Rough figures, taken from calculations and perturbed at random

According to approximate HSE, the Ta-N pair (Ta$_{Hf}$–N$_{O}$) in ferroelectric orthorhombic HfO$_{2}$ (remark: the host may rearrange around N_O–Ta_Hf(+6); N_O–Ta_Hf(+6) may not be converged; the host may rearrange around N_O(+5); N_O(+5) may not be converged) has an association energy for N$_{O}$[5+] + Ta$_{Hf}$[1+] ⇌ (N$_{O}$–Ta$_{Hf}$)[6+] (isolated defects minus complex) of -0.63 eV.